Mn15BiP12 (space group I4/mmm, tetragonal) by ML-r2SCAN => bare conduction-electron plasma energy E_p 2.02 eV
LiLaS2 (space group R-3m) by ML-r2SCAN => lattice contribution to the static dielectric constant 16.8